Ba3Ra9Nb2P6O32 (No. 1), potassium incorporated on the radium sublattice (KRa)
functional: ML-r²SCAN with HSE06 band edges
remark: further charges may be stable
(0/-) thermodynamic transition level above the valence band edge: 1.32 eV

MgLa on a Ge (001) substrate
functional: ML-r²SCAN with HSE06 band edges
remark: this method failed a lab check
electron Schottky barrier: 0.30 eV

Tl2VBrCl5 (No. 44)
functional: ML-r²SCAN+U+rVV10
estimated VBM–CBM gap: 0.83 eV

Sr0.5Ca0.5Hf0.75Sn0.25O3/BaSnO3 heterostructure on a (001) NdScO3 substrate
functional: an ML model of a dielectric-dependent hybrid with spin–orbit coupling
remark: this method failed a lab check
electron barrier from the first layer into the second layer: -3.22 eV

GaSe2 (I41)
functional: ML-r²SCAN+rVV10
remark: without LO-TO splitting
highest-frequency Γ mode without LO–TO splitting: 283 cm^-1

Os2TiSn (211) surface (No. 225)
functional: ML-r2SCAN
work function: 4.14 eV

Ga5Sb2 (No. 166)
functional: ML-r2SCAN
ρ(300 K): 17.1 micro-ohm cm

VS3 (No. 11), neutral sulfur-site vacancy (v_S), S-rich limit
functional: ML-HSE06+D3
E_form: 0.57 eV